Estimated by a model fitted to DFT

{"compound": "R-3m PtCoO2(11-20)/Pnnm CuSe2(001)", "method": "ML-r2SCAN+rVV10", "work of separation [J/m²]": 1.36}
{"compound": "Cmce CoGe2(110)/Fm-3m Au(110)", "method": "ML-r2SCAN+rVV10", "work of separation [J/m²]": 2.63}
{"compound": "P4/mbm V3B2(100)/R-3m Pt2Te3(0001)", "method": "ML-r2SCAN+rVV10", "work of separation [J/m²]": 1.93}
{"compound": "F-43m ErAuSn(110)/P42/mnm MgF2(110)", "method": "ML-r2SCAN+rVV10", "work of separation [J/m²]": 1.16}
{"compound": "Li2O(111)–Bi(0001) interface", "method": "ML-r2SCAN+rVV10", "remark": "this method failed a lab check: a work of adhesion's change between two substrates", "work of separation [J/m²]": 0.27}
{"compound": "Fm-3m VH2(111)/Pm-3m TbMg(100)", "method": "ML-r2SCAN+rVV10", "work of separation [J/m²]": 2.52}
{"compound": "Sb2O3(100)–Au(001) interface", "method": "ML-r2SCAN+rVV10", "remark": "this method failed a lab check: a work of adhesion's change between two substrates", "work of separation [J/m²]": 0.62}
{"compound": "Ama2 Sr2GeSe4(100)/I4/mcm Ba3SiO5(112)", "method": "ML-r2SCAN+rVV10", "work of separation [J/m²]": 1.24}